Output of a DFT surrogate (not simulated directly):

Q: What does ML-r²SCAN+rVV10 give for triclinic Sn14H22Cu3O16S2 [P-1]?
A: The estimated band gap is 0.7 eV.

Q: What does ML-r²SCAN+rVV10 give for triclinic PuMnBa3S6 [P-1]?
A: The hole mass is 4 m_e.

Task: estimate the ML-DFT-PBEsol result for Ta2InN [P63/mmc].
Answer: bulk modulus 200 GPa

Q: What does ML-DD-r²SCANH give for Sr2SiO4 [Fd-3m]?
A: The estimated band gap is 5.8 eV.